| Compound | Theory | Remark | Interface separation energy [J/m2] |
|---|---|---|---|
| cubic zinc sulfide (100) on a cubic iron disulfide (100) substrate | ML-r²SCAN+rVV10 | this method failed a lab check | 1.12 |